Estimates, from a fitted model

# ML-estimated volume per atom [Å³]; ML-estimated formation energy [eV/atom]
Na3HTeO4: 14.01 -1.59
BH4N4F2: 9.39 -0.60
Ho2ZnB4O10: 9.59 -3.05
Gd6HgI10: 37.3 -1.42
Si12H2O25: 12.53 -2.96
KBSnO4: 13.28 -2.32
Na2HfF6: 13.29 -3.67
Cu0.1Ag1.9In2SeS3: 24.7 -0.51
CsZr0.16W1.84O6: 15.85 -2.35
KPmH2S2O9: 12.59 -2.09
AlO13: 14.48 -0.37
Mg5Nb5Se16: 22.0 -1.10
K2LiN: 24.8 -0.08
Ga2LaMn: 20.7 -0.52
PSbSe2F6: 19.44 -1.96
B7P2H7IClO2: 14.11 -0.53